At the ML model of a learned potential level, amorphous Sr58Ge42 oxynitride with 25% N shows a density ρ of 4.31 g/cm³. At the ML model of the study of adsorption in HSE06 (starting from r2SCAN's structures) level, a (20-1)-oriented surface of monoclinic CsSn5S8 [#12] shows an E_ads(H) from HSE06 of 0.12 eV. At the ML model of a dielectric-dependent hybrid + spin-orbit coupling level, CaZrO3/KxNa1−xTaO3 (x = 0.5) on BaTiO3(001) (remark: this method failed a lab check) shows a band offset CBM(K0.5Na0.5TaO3) − CBM(CaZrO3) of -2.03 eV. According to ML-BEEF-vdW, on RPBE's structures, a (010)-oriented surface of orthorhombic YInTe3 [#36] has an OOH adsorption energy (BEEF-vdW) of 4.26 eV. At the ML-r2SCAN+rVV10 with HSE06 band edges level, MgAl2O4 (100) [Fd-3m]/Sc2Se3 (001) [Fddd] shows a band offset VBM(MgAl2O4) − VBM(Sc2Se3) of -3.26 eV. According to ML-r2SCAN meta-GGA, a largely disordered HfTi/HfO2 gate stack, with 4.5 interfacial O atoms per nm² (remark: a learned potential made the glass; this method failed a lab check) has a metal gate effective work function of 3.56 eV. At the ML-r2SCAN+rVV10 level, a film of HfTe5 (010) [Cmcm] on PbTe (110) [Fm-3m] (remark: this method failed a lab check) shows a work of separation of 0.29 J/m². According to ML-r2SCAN with HSE06's shift, amorphous Al80La10Ta10 oxide (remark: a learned potential made the glass; this method failed a lab check) has a predicted optical gap E_opt from Tauc extrapolation of 5.53 eV. According to ML-r2SCAN+rVV10, triclinic H40C19N8O8 [#2] has a ΔHf of -0.38 eV per atom. At the ML-r2SCAN meta-GGA level, Al7B39Co32Cr22 metallic glass (remark: a learned potential made the glass) shows a density ρ of 6.66 g/cm³. According to ML-HSE06 hybrid DFT, N_{S} in orthorhombic Rb3NbTeS3 [#62] (remark: further charges may be stable) has a (0/-1) defect level above the top of the valence band of 0.98 eV. According to ML-HSE06 hybrid DFT, In_{Cd} in tetragonal Cd2SnSiP4 [#82] (remark: further charges may be stable) has a (+1/0) defect level above the top of the valence band of 1.92 eV.